# Estimates from a network trained on simulations for possibly hypothetical materials (not first-principles results)

1. Bi5Y3I7ClO8 (space group R-3m, #166): ML-r2SCAN+rVV10 electron effective mass 0.43 mₑ